Output of a DFT surrogate for materials that may not exist (not calculations)

Q: What does an ML model of the study of a defect (r²SCAN, against HSE06's band edges) give for interstitial N in BeCdGe2As4 [I-4] (remark: further charges may be stable)?
A: The defect formation energy at mid-gap under the most favorable growth conditions is 3.70 eV.

Q: What does ML-r²SCAN+rVV10 with HSE06 band edges give for CuPd(110) on SiC(10−10) (4H structure)?
A: The n-type Schottky barrier is 1.86 eV.

Q: What does ML-r²SCAN+rVV10 give for a-(Ta$_{2}$O$_{5}$)$_{0.802}$(TiO$_{2}$)$_{0.198}$ (remark: a learned potential made the glass)?
A: The formation energy relative to the pure elements is -3.06 eV per atom.

Task: estimate the ML-r²SCAN+rVV10 result for a-(Nb$_{2}$O$_{5}$)$_{0.727}$(Ta$_{2}$O$_{5}$)$_{0.091}$(WO$_{3}$)$_{0.182}$ (remark: a learned potential made the glass).
Answer: Young's modulus E 58 GPa

Task: estimate the ML-r²SCAN+rVV10 result for amorphous Si47La29Al24 oxide (remark: a learned potential made the glass).
Answer: formation energy relative to the pure elements -3.29 eV per atom

Task: estimate the ML-r2SCAN result for a (001)-oriented surface of Fe$_{2}$GeHgSe$_{4}$ [#121] (from the bulk band edges).
Answer: ionisation energy 5.15 eV

Task: estimate the ML-r2SCAN result for Na3AgSb2O5 [C2/c] (remark: without LO-TO splitting).
Answer: top zone-centre optical mode 698 cm-1

Task: estimate the ML-r²SCAN+rVV10 result for CaNa$_{2}$S$_{2}$Te [#44].
Answer: estimated VBM–CBM gap 0.87 eV

Q: What does ML-HSE06 give for N substituting for As in As$_{4}$Cu$_{2}$Mg$_{2}$Sr$_{3}$ [#164] (remark: further charges may be stable)?
A: The (0/1-) charge transition level above the VBM is 0.78 eV.

Q: What does ML-r2SCAN give for AuGa$_{4}$Hf$_{6}$Zn$_{4}$ [#63]?
A: The ΔH$_{f}$ is -0.44 eV per atom.

Q: What does ML-HSE06 give for Ba$_{2}$CuSb [#38]?
A: The estimated VBM–CBM gap is 0.17 eV.

Task: estimate the ML-RPBE result for a (100)-oriented surface of CHf$_{4}$Y [#15].
Answer: energy of adsorption of OH (GGA-RPBE) -2.44 eV

Q: What does ML-r²SCAN+rVV10 with HSE06 band edges give for single-layer WSi$_{2}$N$_{4}$ supported on TaN(100) (remark: this method failed a lab check)?
A: The n-type Schottky barrier is 0.09 eV.

Task: estimate the ML-r²SCAN+rVV10 result for a-Sb$_{51}$Te$_{38}$S$_{11}$ (at.%) (remark: a learned potential made the glass).
Answer: Young's modulus E 22.6 GPa

Task: estimate the ML-r2SCAN result for Pd5Bi [P-3m1].
Answer: ΔH$_{f}$ -0.16 eV per atom

Task: estimate the ML-r2SCAN result for RbAlAs2O7 [P-1].
Answer: clamped-ion dielectric permittivity ε(∞) 2.81

Task: estimate the ML-r²SCAN+rVV10 result for AuInF6 [C2/m].
Answer: effective hole mass 5.1 m0

Q: What does ML-DD-RSH-CAM give for W substituting for Nb in InNbO$_{4}$ [#13] (remark: further charges may be stable)?
A: The (1+/0) charge transition level above the VBM is 4.36 eV.

Task: estimate the ML-r2SCAN result for NbGa2Si6Te3Pd24 [P6/mmm].
Answer: plasma energy 3.06 eV

Q: What does ML-DD-RSH-CAM give for W substituting for Ta in Ag$_{7}$Se$_{6}$Ta [#7] (remark: further charges may be stable)?
A: The (0/1-) charge transition level above the VBM is 1.42 eV.

Task: estimate the ML-r²SCAN+rVV10 result for C$_{6}$H$_{6}$BrClAgNO$_{3}$S [#14].
Answer: average electron effective mass 4.5 m0

Task: estimate the ML-r²SCAN+rVV10 with HSE06 band edges result for a CaZn$_{2}$P$_{2}$(0001)/TiO$_{2}$(101) (P4$_{2}$/mnm) junction, coincidence cell 2.
Answer: valence band discontinuity ΔE$_{v}$ (positive if higher in CaZn$_{2}$P$_{2}$) 2.84 eV

Q: What does ML-r2SCAN give for ruthenium dissolved at low concentration in fcc Rh?
A: The E$_{sol}$ relative to the pure solute element is 0.11 eV.

Task: estimate the ML-r²SCAN+rVV10 result for O$_{10}$SnTi$_{4}$ [#2].
Answer: shear modulus G 105 GPa